Rough figures, taken from calculations and perturbed at random.

As for Te substituting for Ge or Si at the Si/Si0.75Ge0.25(001) interface (1.66×10¹⁴ cm⁻²) (remark: the alloy is an ordered stand-in), the energy at the Ge site in bulk Si0.75Ge0.25 relative to the main interface site with approximate r²SCAN comes out at 0.1 eV.
Q: What is the approximate HSE06 metastable transition level ε(-/2-) measured down from the CBM for a substitutional fluorine impurity at the oxygen site paired with a substitutional nitrogen impurity at the oxygen site in hexagonal La2O3 (P-3m1, No. 164)? A: -0.13 eV.
In approximate r²SCAN, the segregation free energy at grain boundaries (ΔF_seg) associated with Cd solute in hcp Co at 400 K is -0.6 eV.
The transition level ε(-/2-) measured from the VBM that approximate r²SCAN assigns to Mg on C's site in C (Fd-3m) is 2.32 eV.
Our approximate LDA (Quantum ESPRESSO, on a learned potential's structure, mesh ang: 32) estimate of the E_seg per defect for Mo Σ5(310) GB + 2 C_i (sites 1, 2) in a ×2 cell is about -1.87 eV.
System: In0.125Ga0.875As0.1875P0.8125/InAlP (18.75% In), pseudomorphic on GaP(001); functional: approximate HSE06 with spin–orbit coupling; conduction band step from the first layer to the second layer: -0.2 eV.
Turning to vacancy-assisted diffusion of substitutional boron on carbon sites in diamond-cubic C (-2 charge state, unpaired electrons: 1), the approximate r²SCAN ΔEm for 3D migration amounts to about 3.52 eV.
We consider Tl_Ge or Tl_Si at the Ge/Si(110) interface (0.8×10¹⁴ cm⁻²), for which the approximate r²SCAN E(impurity at interface) − E(impurity in bulk Ge) is about 0.01 eV.
[approximate HSE06] The Eb (neutral pair from neutral constituents, isolated defects minus complex) for a substitutional fluorine impurity at the oxygen site paired with a substitutional fluorine impurity at the oxygen site in bixbyite In2O3 (Ia-3, No. 206) is about -0.57 eV.
Entry for Sc in place of Ga or In at the interface of In0.25Ga0.75N on GaN(0001) (2.85×10¹⁴ per cm²) (remark: a nearly equal site gives another shift): approximate r²SCAN change in band lineup (In0.25Ga0.75N minus GaN) = about 0.10 eV.
Based on approximate HSE06, the Eb (neutral pair from neutral constituents, isolated defects minus complex) for a substitutional nitrogen impurity at the oxygen site paired with the oxygen vacancy in cubic Sc2O3 is estimated at 2.81 eV.
We report the approximate r2SCAN with HSE06 band edges Schottky barrier height for electrons for ErSi on Si(001), with segregated Te (remark: this method failed its lab check; 4f levels left out) as about 0.1 eV.
Turning to InAs0.8125Sb0.1875/AlSb on GaSb(001), the approximate HSE06 with spin–orbit coupling valence band step from the second layer to the first layer amounts to about 0.16 eV.
The predicted interface segregation energy with respect to a bulk-like site in Si0.75Ge0.25 for Si0.75Ge0.25 on (001) Si with Sn substitution for either Ge or Si at the interface (0.42×10¹⁴ cm⁻²) (remark: the alloy is an ordered stand-in), using approximate r²SCAN, is 0.0 eV.
